Estimates, from a fitted model

Table. ML-estimated E_g [eV].
KYbSe1.8S0.2 = 1.95
I0.3Br0.7 = 1.86
orthorhombic BaZnSnSe4 (space group Ama2, No. 40) = 2.30
SrLaCuTe3 = 1.48
Ce5O0.56S6.44 = 1.64
Ga5P2.85As0.15Se3 = 2.04
NaSb(SO4)2 = 4.60
YTiPO6 = 3.68